Estimates, from a fitted model

For each compound: ML-estimated in-plane lattice constant [nm]; ML-estimated Debye temperature Θ_D [K]; ML-estimated bulk modulus B [GPa]; ML-estimated average atomic volume [Å³/atom]; ML-estimated formation enthalpy [eV/atom]
SnTe2Br6 (Fm-3m, no. 225): 1.006 126 14.0 34.9 -0.54
PdIr2 (P6_3/mmc, no. 194): 0.3055 381 293 14.23 0.04
I0.55Au0.45 (Fm-3m): 0.788 89.0 16.6 33.3 -0.02
PrMgTl (P-62m, no. 189): 0.764 236 53 27.0 -0.45
K3HoAs2O8 (P-3m1, no. 164): 0.5857 346 51 15.97 -2.3
Yb0.098Y0.588Lu0.294VBi0.02O4 (I4_1/amd, no. 141): 0.733 430 135 13.31 -3.1
NaFe2Rh3O8 (F-43m, no. 216): 0.851 428 172 10.88 -1.4
Fe4SiNiB2 (I4/mcm): 0.5725 532 202 9.71 -0.30
TbSi2Fe2 (I4/mmm, no. 139): 0.3903 425 128 15.36 -0.61
Nd2Co2I (P6_3/mmc, no. 194): 0.4178 202 52 24.3 -0.65
EuSeF (P4/nmm, no. 129): 0.4129 255 77 19.48 -3.0
La0.41Y0.59Cu2 (P6/mmm, no. 191): 0.4667 216 72 19.02 -0.23
Rh3N (R-3c, no. 167): 0.4438 395 263 11.82 0.11
Hf5Si3N (P6_3/mcm, no. 193): 0.748 378 173 16.17 -1.1
SeCo3 (Pm-3m, no. 221): 0.3950 331 125 12.82 -0.08
CoTa1.79Nb0.21O6 (P4_2/mnm, no. 136): 0.4716 475 207 11.40 -2.7
NaSr5Nb4O15 (R-3m, no. 166): 0.5556 448 130 13.31 -3.1
NaCa4Al2B8Cl3O18 (P42nm): 1.064 530 80 12.19 -3.0
Ce2HfSn (Fm-3m, no. 225): 0.633 175 56 28.9 -0.54
LuMn6Si4 (P-6m2): 0.6191 515 144 13.53 -0.43
O9Sr3TeTi2 (P-3m1): 0.4939 429 129 12.90 -3.0
O6FeB2 (P-62m): 0.5982 431 30.7 11.70 -1.7
ScSF (P4/nmm, no. 129): 0.3819 461 90 16.57 -3.1
Al2Cu0.13Zn0.87O4 (Fd-3m, no. 227): 0.873 732 204 9.40 -3.0
Tl4SnSe3 (P4/ncc, no. 130): 0.839 132 28.3 28.9 -0.38
Ca3.74Lu0.26Bi3 (I-43d): 1.023 183 41.6 31.5 -1.0
NaBaF3 (Pm-3m, no. 221): 0.4338 356 55 15.60 -3.7
CsZnB3F12 (R3): 0.938 216 14.1 14.66 -3.0
Zn0.89Co0.11S (P63mc): 0.4425 335 75 19.57 -1.0
Eu2GeN2O (R-3m, no. 166): 0.5828 331 100 16.03 -1.6
CaBe2As1.5P0.5 (P-3m1): 0.3888 465 73 17.39 -0.76
Na0.2Sr0.8Ga3 (I-4m2, no. 119): 0.5238 292 52 21.8 -0.40